Q: What does ML-r²SCAN give for MnCuZn₂ (I4/mmm)?
A: The ε2^inter(1.25 eV) is 23.4.

Task: estimate the ML-r²SCAN result for BaPdAsS6 (P-4m2).
Answer: reflectance at a wavelength of 450 nm 22.5 %

Q: What does ML-r²SCAN give for CaMn₆PbS₈ (I-42d)?
A: The ρ is 3.74 g cm⁻³.

Task: estimate the ML-r²SCAN result for C₃H₁₀Cl₂N₂O₄ (P-1) (at a temperature of 300 K).
Answer: coherences' conductivity κC as a percentage of total lattice thermal conductivity 30.0